Surrogate-model predictions

[surrogate HSE] monoclinic HfO₂ in P2₁/c, pair made of Sr incorporated on the Hf sublattice and Ba incorporated on the Hf sublattice (remark: shallow levels aren't counted): (2−/0) transition level above the valence band = 1.55 eV